ML-r2SCAN predicts that HfN on β-Ga2O3(010) has an interfacial energy σ of -0.6 J/m^2.

ML-r2SCAN+rVV10 gives amorphous As0.38Te0.09Se0.48S0.05 (remark: a learned potential made the glass) a Young's modulus E of 15 GPa.

ML-r2SCAN+rVV10 gives In(101) on LaScO3(100) (orthorhombic perovskite structure) (remark: this method failed a lab check) a separation work of 0.8 J/m^2.

ML-HSE06 predicts that monoclinic Ge6H4Cl2Br2O2 (P2_1/c, monoclinic) has a predicted bandgap energy of 3.1 eV.

ML-r2SCAN with HSE06 band edges predicts that V_{O} in kieserite-type ZnSeO4·H2O (Δμ at the growth limit of lowest defect ΔHf) (remark: further charges may be stable) has a defect formation energy with EF halfway between the VBM and CBM of 0.9 eV.

ML-r2SCAN+rVV10 with HSE06 band edges predicts that ZnAl2S4(111) (Fd-3m) contacted by NiAl(111) (Pm-3m) (remark: this method failed a lab check) has an electron Schottky barrier of 1.1 eV.

ML-r2SCAN predicts that La6MgNi2 (Immm) has a resistivity ρ at 300 K of 285 μΩ·cm.

an ML model of a dielectric-dependent hybrid with spin–orbit coupling gives Ba0.5Sr0.5TiO3/LaGa0.25Sc0.75O3 on PbSnO3(001) (remark: this method failed a lab check) a CBO (LaGa0.25Sc0.75O3 − Ba0.5Sr0.5TiO3) of 2.8 eV.

ML-r2SCAN predicts that V_{O}^× in tetragonal Mg14CaZnO16 (P4/mmm, tetragonal) (oxygen chemical potential at its upper limit) has a formation enthalpy of 6.3 eV.

ML-PBEsol with spin–orbit coupling gives tetragonal ScIr4 (I4/m, tetragonal) a resistivity ρ at 300 K of 49 μΩ·cm.

ML-r2SCAN+rVV10 gives the (100) surface of orthorhombic BaMgTe2 (Pnma, orthorhombic) an IP of 5.2 eV.

ML-r2SCAN+rVV10 predicts that full-Heusler Sr2AuBi (for T = 300 K) has a κ_lat without phonon-isotope scattering of 0.9 W m⁻¹ K⁻¹.